# Estimates from a network trained on simulations for possibly hypothetical materials

[ML-r2SCAN+rVV10] C5H12N8O8 (I-4): effective mass of electrons = 10.6 m₀
[ML-hybrid DFT (HSE06)] ordered Ti0.75Zr0.25O2 (I-42m), manganese substitutional on titanium (remark: further charges may be stable): (0/+1) donor level above the valence band = 0.94 eV
[ML-r2SCAN+rVV10 with HSE06 band edges] ZnAl2S4 (100)/Si (110): ΔEv (film relative to the substrate) = -1.85 eV
[ML-r2SCAN with HSE06 band edges] La2ZrO5 (Pnma), La vacancy (remark: further charges may be stable): (-1/0) acceptor level above the valence band = 1.20 eV
[ML-DFT (r2SCAN)] stack with a mixed oxide of germanium (50%) and lithium (50%) between amorphous SiO2 and amorphous HfO2 (remark: a learned potential made the glass; this method failed a lab check; the HfO2 is largely crystalline): Vth shift = -0.546 V
[ML-hybrid DFT (HSE06)] CaAgSF (R-3m): ε∞ = 4.36
[ML-DFT (r2SCAN)] Al6AuBi2 (P-62m), (11-20) surface: surface energy per unit area = 0.49 J/m2
[ML-r2SCAN+rVV10 with HSE06 band edges] La(111) on Li3PO4(110) (lithiophosphate structure): Ec − EF at the interface = 3.02 eV
[ML-DFT (r2SCAN)] SrCoO2 (Pca21): predicted electronic band gap = 1.08 eV
[ML-DFT (r2SCAN)] SrGe5 (P6/mmm), (21-31) surface: surface energy per unit area = 0.42 J/m2
[ML-r2SCAN+rVV10] PbZrO3 (001)/hexagonal CdSe (10-10) interface, coincidence cell 2 (remark: this method failed a lab check): work of separation (WoS) = 0.72 J/m2
[ML-r2SCAN+rVV10] Mg3PbS4 (I-42m), neutral sulfur vacancy, μ_S at the S-rich limit: defect formation energy = 3.67 eV
[ML-r2SCAN+U] CaNiF6 (R-3): hole effective mass = 8.3 m₀
[ML-r2SCAN+rVV10 with HSE06 band edges] Cu (111)/LaPO4 (010): Ec − EF at the interface = 3.62 eV
[ML-DFT (r2SCAN)] fcc Cu, dilute Ga dopant: solution energy referenced to the solute's elemental chemical potential = -0.45 eV
[ML-r2SCAN with HSE06 band edges] Ge3O4 (P42/mbc), selenium substitutional on oxygen (remark: further charges may be stable): (0/+1) donor level above the valence band = 0.51 eV
[ML-DFT (r2SCAN)] Sr2CaIrSe6 (10-1) surface (P21/c), from the bulk band edges: IP = 4.99 eV
[ML-DFT (r2SCAN)] a-Ca75Fe19Ge6 (remark: a learned potential made the glass): formation energy = 0.07 eV atom⁻¹
[ML-DFT (r2SCAN)] melt-quenched amorphous Si0.74Y0.26OxNy (N/(N+O) = 0.09) (remark: a learned potential made the glass): formation energy = -2.94 eV atom⁻¹
[ML-DFT (r2SCAN)] CeAu2Si2 (001) surface (C2/m): workfunction = 4.31 eV
[ML-DFT (r2SCAN)] melt-quenched amorphous Ti0.5Hf0.38Al0.12O1.94 (remark: a learned potential made the glass): εs = 21.9
[ML-DFT (r2SCAN)] CdPdF6 (R-3): isotopically pure average lattice thermal conductivity at room temperature (r2SCAN, BTE) = 2.94 W m-1 K-1
[ML-r2SCAN+U+rVV10] Eu2UF8 (I4/mmm): ΔHf = -3.92 eV atom⁻¹
[ML-r2SCAN+rVV10] C18H18RhN4O6 (P-1): effective mass of electrons = 12.4 m₀